Surrogate-model predictions

surrogate r2SCAN+rVV10 predicts that a film of orthorhombic TiSi (110) on hexagonal AlB2 (0001) has an ideal work of separation of 2.8 J/m2.
surrogate r2SCAN+rVV10 gives a film of fcc Au (100) on trigonal Ag2F (01-11) an ideal work of separation of 1.8 J/m2.